CdMg4Te5(11-26) surface in R3m; ML-r2SCAN; ionization potential 5.8 eV
Al3MnZn2 in P63/mmc; ML-r2SCAN; bulk modulus 89 GPa
CdS(10-10) contacted by HfGe2; ML-r²SCAN with HSE06 band edges (remark: this method failed a lab check); electron barrier 0.0 eV
Ca3Te4Y in Cmmm; ML-r²SCAN+rVV10; predicted band gap 0.0 eV
H3SiSr(100) surface in C2/c; ML-r²SCAN+rVV10; surface energy 0.5 J/m²
Co3Ir(101) surface in P4/mmm; ML-r2SCAN; work function 4.8 eV
potassium trichlorocuprate(I) in Pnma; ML-r²SCAN+rVV10; formation energy -1.7 eV per atom
P-3m1 MgCl2(0001) on P63/mmc BaAgP(10-10); ML-r²SCAN+rVV10 (remark: this method failed a lab check); work of separation 0.2 J/m²
Tc in the Cu matrix (T = 650 K); ML-r2SCAN; free energy of segregation to grain boundaries -0.3 eV
interface of β-In0.25Ga1.75O3 with β-Al1.25In0.5Ga0.25O3 on a (001) β-Ga2O3 substrate; an ML model of a dielectric-dependent hybrid+SOC (remark: this method failed a lab check); electron barrier from the first layer into the second 0.6 eV
TiAl3(112) contact on Nb2O5(100); ML-r²SCAN+rVV10 with HSE06 band edges (remark: this method failed a lab check); electron barrier 0.4 eV
LaSc2Sn21Pt6 in Pmmn; ML-r2SCAN; plasma frequency 2.9 eV